Estimates for ideal, clean interfaces

Calculations on the Nb3Al2C(110)/Li(110) interface with estimated r2SCAN+rVV10 yield an ideal work of separation of 2.2 J m⁻².

Calculations on the Cr3C2(100)/HgF2(100) interface with estimated r2SCAN+rVV10 (remark: this method failed a lab check: work of separation) yield an ideal work of separation of 3.73 J m⁻².

Calculations on the BaAl2O4(0001)/MgAl2Se4(0001) interface with estimated r2SCAN+rVV10 yield an ideal work of separation of 0.3 J m⁻².

Calculations on P63/mcm Sc5Si3(10-10) on Fm-3m BaF2(111) with estimated r2SCAN+rVV10 (remark: this method failed a lab check: work of separation) yield an ideal work of separation of 1.09 J m⁻².

Calculations on the NiSi2(110)/Sc3InN(110) interface with estimated r2SCAN+rVV10 yield an ideal work of separation of 2.2 J m⁻².

Calculations on the PtGe2(010)/Ag2SO4(111) interface with estimated r2SCAN+rVV10 (remark: this method failed a lab check: work of separation) yield an ideal work of separation of 1.07 J m⁻².

With estimated r2SCAN+rVV10, we obtain for the TbTe(100)/BeO(10-10) interface (remark: this method failed a lab check: work of separation) an ideal work of separation of 0.72 J m⁻².

Calculations on the TaN(10-10) [P-62m]/AlSb(111)B interface with estimated r2SCAN+rVV10 (remark: this method failed a lab check: work of separation) yield an ideal work of separation of 2.24 J m⁻².

Calculations on the Ta2C(0001)/ZnPtF6(01-12) interface with estimated r2SCAN+rVV10 (remark: this method failed a lab check: work of separation) yield an ideal work of separation of 4.46 J m⁻².

Calculations on the WB2(10-12)/BaZnF4(110) interface with estimated r2SCAN+rVV10 (remark: this method failed a lab check: work of separation) yield an ideal work of separation of 1.31 J m⁻².

With estimated r2SCAN+rVV10, we obtain for the NbAu2(10-11)/ZrB12(100) interface an ideal work of separation of 3.07 J m⁻².

Calculations on P6/mmm ZrB2(10-11) on P-3m1 Ni2In3(0001) with estimated r2SCAN+rVV10 yield an ideal work of separation of 2.1 J m⁻².

With estimated r2SCAN+rVV10, we obtain for the CuAlS2(110)/GaSb(110) interface an ideal work of separation of 0.45 J m⁻².

Calculations on Pm-3m Ni3Ge(100) on Im-3m V(110) with estimated r2SCAN+rVV10 yield an ideal work of separation of 6.18 J m⁻².

Calculations on the Nb2B3(010)/Mo(100) interface with estimated r2SCAN+rVV10 yield an ideal work of separation of 6.88 J m⁻².

Calculations on the FePt(001)/CaSe(100) interface with estimated r2SCAN+rVV10 (remark: this method failed a lab check: work of separation) yield an ideal work of separation of 1.3 J m⁻².